Estimates for ideal, clean interfaces

cubic CoAl(110)/tetragonal CoPt(101) was studied in ML-predicted r2SCAN+rVV10, where its ideal work of separation equals 4.49 J/m^2. Within ML-predicted r2SCAN+rVV10, cubic V3Sb(110)/hexagonal Yb3Si5(10-11) is found to have an ideal work of separation of 4.26 J/m^2. Within ML-predicted r2SCAN+rVV10, NbN(110) (rock salt type) with a Ba(110) overlayer (remark: this method has passed no lab check, and failed one on pairs that react) is found to have an ideal work of separation of 2.37 J/m^2. Within ML-predicted r2SCAN+rVV10, cubic TaC(100)/rock-salt LiF(100) (remark: this method failed a lab check: work of separation) is found to have an ideal work of separation of 0.38 J/m^2. Within ML-predicted r2SCAN+rVV10, BaO-terminated BaTiO3(001) (cubic perovskite type) with a V(110) overlayer (remark: this method failed a lab check: a work of adhesion's change between two substrates) is found to have an ideal work of separation of 1.23 J/m^2. Within ML-predicted r2SCAN+rVV10, tetragonal AlGaAs2(100) [zincblende (110)]/tetragonal CuGaSe2(110) is found to have an ideal work of separation of 1.56 J/m^2. cubic CuI(110)/tetragonal Th2N2Te(103) was studied in ML-predicted r2SCAN+rVV10, where its ideal work of separation equals 0.56 J/m^2. Within ML-predicted r2SCAN+rVV10, hexagonal LaCu2(0001)/cubic GeTe(111) (remark: this method failed a lab check: work of separation) is found to have an ideal work of separation of 1.63 J/m^2.